Calculated results with some random noise added

{"formula": "cubic diamond (carbon)", "case": "S–Be defect pair (S_C–Be_C)", "xc": "approximate HSE06", "transition level above valence band (0/-1) [eV]": 5.33}
{"formula": "4H-SiC", "sg": "P63mc", "case": "P on Si's site next to a vacancy of Si", "xc": "approximate HSE06", "remark": "P_Si–v_Si(+1) can rearrange into a lower defect; P_Si–v_Si can rearrange into a lower defect", "transition level above valence band (+1/0) [eV]": 1.54}
{"formula": "hafnium zirconate (HfZrO4)", "sg": "Pc, monoclinic", "case": "Sr–F defect pair (Sr_Hf–F_O), an ordered alloy", "xc": "approximate HSE06", "remark": "the host may rearrange around F_O–Sr_Hf(+2); the host may rearrange around F_O–Sr_Hf(+1)", "transition level above valence band (+2/+1) [eV]": 0.59}
{"formula": "alpha-quartz silicon(IV) oxide", "sg": "P3221, trigonal", "case": "vacancy–C defect pair (V_O–C_O)", "xc": "approximate HSE06", "remark": "C_O–v_O(0) has rearranged away from the named sites; C_O–v_O(-1) has rearranged away from the named sites", "transition level above valence band (0/-1) [eV]": 4.48}
{"formula": "monoclinic hafnium(IV) oxide", "case": "Li–Y defect pair (Li_i–Y_Hf)", "xc": "approximate HSE06", "remark": "some electrons of Y_Hf–Li_i(-2) may be the host's own", "transition level above valence band (0/-2) [eV]": 5.91}
{"formula": "beta-gallium sesquioxide", "sg": "C2/m, monoclinic", "case": "Ga–S defect pair (Ga_i–S_O)", "xc": "approximate HSE06", "remark": "S_O–Ga_i(+3) may not be converged", "transition level above valence band (+3/+1) [eV]": 3.64}
{"formula": "gallium mononitride (GaN)", "case": "P–Ca defect pair (P_N–Ca_Ga)", "xc": "approximate HSE06", "remark": "Ca_Ga–P_N(+5) can rearrange into a lower defect; Ca_Ga–P_N(+5) may not be converged; Ca_Ga–P_N can rearrange into a lower defect", "transition level above valence band (+5/+1) [eV]": 0.08}
{"formula": "elemental silicon (Si)", "case": "vacancy–Al defect pair (V_Si–Al_Si)", "xc": "approximate HSE06", "remark": "at or just beyond a band edge in HSE06", "transition level above valence band (-2/-3) [eV]": 0.91}